Rough figures, taken from calculations and perturbed at random

Within approximate HSE06, C substituting for O paired with Mg substituting for Hf at nearest-neighbour distance in ferroelectric orthorhombic HfO2 is found to have a +4/+2 transition level relative to the CBM (downward) of 3.85 eV. Within approximate HSE06, Ti on Si's site next to interstitial C in 4H-SiC is found to have a transition level above valence band (+2/0) of 0.82 eV.